{"compound": "Pt/c-BN(110) contact", "method": "ML-r²SCAN with HSE06 band edges", "remark": "this method failed a lab check", "Schottky barrier to the valence band [eV]": 2.7}